Estimated by a model fitted to DFT

Crystal; Method; Remark; Work of separation [J/m²]
cubic Sc3InN(110)/cubic ScAuSn(100); ML-estimated r²SCAN+rVV10; this method failed a lab check: work of separation; 2.21
trigonal La2O3(0001)/rock-salt CdO(100); ML-estimated r²SCAN+rVV10; -; 1.06
Fddd TiGe2(111) on Pnnm RuAs2(010); ML-estimated r²SCAN+rVV10; this method failed a lab check: work of separation; 1.67
rhombohedral CaPdF6(01-12)/monoclinic Nb2O5(100); ML-estimated r²SCAN+rVV10; -; 0.86
C2/m CoGe(001) on P4/nmm HfSiS(001); ML-estimated r²SCAN+rVV10; -; 1.62
cubic LaN(100)/cubic AlAs(100); ML-estimated r²SCAN+rVV10; -; 1.56
CrB-type NiB(110)/bcc Li(110); ML-estimated r²SCAN+rVV10; -; 2.84
cubic SrF2(111)/trigonal ThCu2P2(0001); ML-estimated r²SCAN+rVV10; -; 0.79